crystal	symmetry	functional	remark	result
Y3GaAg2Au11	Pmmm	ML-DFT (r2SCAN)	probably metallic, and in good metals electrons carry most of the heat	minimum lattice thermal conductivity 0.452 W/(m K)
TlAgSeO4	I-4	ML-DFT (r2SCAN)	-	distance to the next valence band 0.399 eV